Crystal	Space group	Case	Functional	Remark	Energy of defect formation with the Fermi level at the gap centre [eV]
Cd$_{2}$PbSe$_{3}$	Imm2, no. 44	hydrogen interstitial defect, Δμ at the growth limit of lowest defect ΔH$_{f}$	ML-r2SCAN+rVV10 with HSE06 band edges	further charges may be stable	1.43